Machine-learning estimates for materials that may not exist (not calculations):

We ran ML-DFT-PBEsol on monoclinic Sc8B7O28P (Cm) and found that its modulus of rigidity is 64 GPa.